Within ML-r²SCAN, Rh and La on each other's sites in LaRh3B2 in P6/mmm (charge: 0) is found to have an energy required to interchange two atoms on nearby lattice sites of 4.15 eV.
a FeB4/α-Ga2O3(0001) stack was studied in ML-r²SCAN, where its γ_int equals 0.74 J/m^2.
trirutile CoTa2O6 was studied in ML-r2SCAN+U, where its CBM effective mass equals 2.56 mₑ.
C9H9Cl2NO in No. 2 was studied in ML-r2SCAN+rVV10, where its predicted VBM–CBM gap equals 3.34 eV.
HfO2-Y2O3-SiO2 glass (molar ratio 71.1:11.1:17.8) was studied in ML-r2SCAN with HSE06's shift (remark: a learned potential made the glass; this method failed a lab check), where its predicted band gap energy by the Tauc method equals 5.66 eV.
Within ML-r2SCAN+rVV10, C12H20As14Fe in No. 2 is found to have a B0 of 14.9 GPa.
Within an ML model of a dielectric-dependent hybrid with spin–orbit coupling, the junction between β-(AlxGa1−x)2O3 (x = 0.375) and β-Al0.25In0.5Ga1.25O3, strained to β-Al0.5In0.25Ga1.25O3 (010) (remark: this method failed a lab check) is found to have a valence-band offset (first layer minus the second layer) of -0.11 eV.
Within ML-r²SCAN, a NbB/4H-SiC(0001) stack is found to have a γ_int of 2.79 J/m^2.
Within ML-r²SCAN, Ta2Rh3Zn in No. 164 is found to have a plasma energy ħω_p of 3.23 eV.
Within ML-HSE06, TaTi2S6 in No. 12 is found to have a predicted VBM–CBM gap of 0.00 eV.
Ta2NbIr2Au2 in No. 139 was studied in ML-r²SCAN, where its predicted VBM–CBM gap equals 0.00 eV.
TaMnSb(101) surface in No. 139 was studied in ML-r²SCAN, where its r²SCAN ΔE_ads(H) equals -0.89 eV.